Surrogate-model predictions

surrogate r²SCAN+rVV10 run on dimolybdenum boride (101)/Pt3Sn(111) interface (remark: this method has passed no lab check, and failed one on pairs that react) finished: work of separation = 3.94 J/m^2
surrogate r²SCAN+rVV10 run on Mn3Ga(001) [I4/mmm] on top of BaSiN2(010) [Cmce] (remark: this method failed a lab check: work of separation) finished: work of separation = 0.51 J/m^2
surrogate r²SCAN+rVV10 run on Ti8C5(01-12) [R-3m] on top of cadmium tin arsenide (100) [I-42d] (remark: this method failed a lab check: work of separation) finished: work of separation = 1.8 J/m^2
surrogate r²SCAN+rVV10 run on bismuth(01-12) [R-3m] on top of TaRu(101) [P4/mmm] finished: work of separation = 2.36 J/m^2
surrogate r²SCAN+rVV10 run on dititanium nitride (111) [P42/mnm] on top of ditantalum boride (101) [I4/mcm] finished: work of separation = 4.21 J/m^2
surrogate r²SCAN+rVV10 run on LaGa2(10-12) [P6/mmm] on top of dititanium carbide (100) [Fd-3m] finished: work of separation = 2.45 J/m^2
surrogate r²SCAN+rVV10 run on cesium chloride (110) [Pm-3m] on top of RbTbS2(10-14) [R-3m] finished: work of separation = 0.4 J/m^2
surrogate r²SCAN+rVV10 run on yttrium hexaboride (111) [Pm-3m] on top of tin(100) [I41/amd] finished: work of separation = 0.97 J/m^2
surrogate r²SCAN+rVV10 run on ZrRh3(110) [Pm-3m] on top of potassium(100) [Im-3m] finished: work of separation = 1.36 J/m^2
surrogate r²SCAN+rVV10 run on thorium disulfide (100) [Pnma] on top of potassium fluoride (100) [Fm-3m] finished: work of separation = 0.23 J/m^2
surrogate r²SCAN+rVV10 run on P-3m1 Ta2C(0001) on R-3c GaF3(01-12) (remark: this method failed a lab check: work of separation) finished: work of separation = 1.96 J/m^2
surrogate r²SCAN+rVV10 run on dititanium carbide (111) [Fd-3m] on top of copper(I) iodide (110) [F-43m] (remark: this method failed a lab check: work of separation) finished: work of separation = 2.25 J/m^2
surrogate r²SCAN+rVV10 run on thallium indium ditelluride (110) [I4/mcm] on top of lanthanum fluoride selenide (10-12) [P63/mmc] finished: work of separation = 0.81 J/m^2
surrogate r²SCAN+rVV10 run on NdGa2(10-12) [P6/mmm] on top of gallium phosphide (110) [F-43m] (remark: this method failed a lab check: work of separation) finished: work of separation = 1.61 J/m^2
surrogate r²SCAN+rVV10 run on YPt3(100) [Pm-3m] on top of nickel fluoride (100) [P42/mnm] (remark: this method failed a lab check: work of separation) finished: work of separation = 1.09 J/m^2
surrogate r²SCAN+rVV10 run on SiGe(110) [F-43m] on top of potassium zinc fluoride (110) [Pm-3m] finished: work of separation = 1.42 J/m^2
surrogate r²SCAN+rVV10 run on lithium bromide (110) [Fm-3m] on top of aluminum phosphide (110) [F-43m] finished: work of separation = 0.86 J/m^2
surrogate r²SCAN+rVV10 run on tungsten diboride (10-12) [P63/mmc] on top of yttrium phosphate (110) [I41/amd] (remark: this method failed a lab check: work of separation) finished: work of separation = 0.95 J/m^2
surrogate r²SCAN+rVV10 run on lanthanum(111) [Fm-3m] on top of tin diselenide (0001) [P-3m1] (remark: this method failed a lab check: work of separation) finished: work of separation = 3.13 J/m^2
surrogate r²SCAN+rVV10 run on Fm-3m Cu(110) on I-42m NiSi3P4(102) (remark: this method failed a lab check: work of separation) finished: work of separation = 2.18 J/m^2
surrogate r²SCAN+rVV10 run on Pm-3m Cu3Au(100) on I4/mcm Ta2B(001) finished: work of separation = 4.45 J/m^2
surrogate r²SCAN+rVV10 run on LiZn(100) [Fd-3m] on top of IrGe4(10-11) [P3121] finished: work of separation = 1.81 J/m^2
surrogate r²SCAN+rVV10 run on Ag3Sn(100) [Pmmn] on top of MgRh2O4(111) [Fd-3m] (remark: this method failed a lab check: work of separation) finished: work of separation = 1.88 J/m^2
surrogate r²SCAN+rVV10 run on molybdenum mononitride (10-11) [P63mc] on top of YGa2(0001) [P6/mmm] finished: work of separation = 3.31 J/m^2